Estimated by a model fitted to DFT

Compound & System & Method & Result \\
\hline
monoclinic HfO₂ & pair made of a Sc-for-Hf substitution and the vanadium interstitial & ML-estimated hybrid DFT (HSE06) & E_bind (neutral defects, energy released on pairing) 4.01 eV \\
4H-SiC & B on the Si site paired with a F atom at an interstitial site & ML-predicted HSE06 & charge-conserving binding energy for B_Si(-1) + F_i(-1) → B_Si–F_i(-2) -0.52 eV \\
α-Al2O3 & nearest-neighbor pair of a Zn atom occupying an Al site and substitutional Sc on the Al sublattice & ML-HSE06 & charge-conserving binding energy for Sc_Al(0) + Zn_Al(0) → Sc_Al–Zn_Al(0) 0.2 eV \\
diamond cubic Si & interstitial Ni atom directly beside a vacancy on the Si sublattice & surrogate HSE06 & pair binding energy at total charge -1 1.48 eV \\
β-Ga2O3 & Mn interstitial paired with Ca occupying one Ga site at nearest-neighbour distance & ML-predicted HSE06 & complex binding energy with E_F at the host's own trapped hole's level 0.81 eV \\
wurtzite GaN & complex of an extra, interstitial N atom and interstitial O & ML-predicted HSE06 & binding energy (positive if they attract) (N_i(+2) + O_i(+1) → N_i–O_i(+3)) 1.38 eV \\